Crystal	Symmetry	Functional	Debye temperature of the mean phonon frequency [K]
Co3Sb4O6F6	R3	ML-r2SCAN+U	533
Ba2Li4Mo3O6F12	P21/c	ML-r2SCAN	613
Li7Zr28Tl4BiP7	P4/mcc	ML-r2SCAN	364
Cs4ZrTiN12O36	P-1	ML-r2SCAN	1043
Al2Ge7Se14S3	I-4	ML-r2SCAN+rVV10	349
ordered Mg0.6Cd0.4Te	Ima2	ML-r2SCAN	257
PbCrSbSe6	P42nm	ML-r2SCAN	266
ordered GaSb0.5P0.5	I-42d	ML-r2SCAN+rVV10	376
CaFePt(VO4)3	P2/c	ML-r2SCAN+U	762
Sr2AuS	Fm-3m	ML-r2SCAN+rVV10	212
MgAl2SnO6	R3	ML-r2SCAN	840
TlSe	Fm-3m	ML-r2SCAN	148
BaLaFeO4	Pnma	ML-r2SCAN+U	520
MgBi2F8	R3c	ML-r2SCAN	463
FrHF2	I4/mcm	ML-r2SCAN	811
ordered In0.2Ga0.8	Im-3m	ML-r2SCAN	193
Na2SnAs2S6	P-3	ML-r2SCAN+rVV10	369
YSn2Ge7	P4/mmm	ML-r2SCAN	238
Zn2CoSeO6	C2/c	ML-r2SCAN+U	721
Ba2YSc2AlO8	Pnma	ML-r2SCAN+U	637
Ag2CuF4	P1	ML-r2SCAN	373
Cs2P3	Fmmm	ML-r2SCAN	320
SnSb4As3	R3m	ML-r2SCAN	215
BaNiO3	Pm-3m	ML-r2SCAN	458
NiGaMo2O8	P1	ML-r2SCAN+U	741
MgO2	P-31m	ML-r2SCAN+U+rVV10	821
Na3GaCl6	P-31c	ML-r2SCAN+rVV10	314
TaTi8VZn7Co	P4/m	ML-r2SCAN	348
Sr2ErRuO6 double perovskite	-	ML-r2SCAN	583
Am4HPb3Cl7O4	P63mc	ML-r2SCAN+rVV10	443
Sn(OH)Br	P3	ML-r2SCAN	1015
LiSc(SeO4)2	I-4	ML-r2SCAN	793